# Neural-network predictions for possibly hypothetical materials (not first-principles results)

| formula | method | n-SBH [eV] |
|---|---|---|
| Ni (001) on PbWO4 (001) (scheelite structure) | ML-r2SCAN+rVV10 with HSE06 band edges | 1.57 |
| AgMg (110) on YF3 (001) (β-YF3 structure) | ML-r2SCAN+rVV10 with HSE06 band edges | 3.01 |